Values estimated by a neural network for materials that may not exist

Compound	Symmetry	System	Functional	Formation energy [eV]
TiS2	Pa-3	neutral Ti vacancy, Ti-rich	ML-r2SCAN	5.7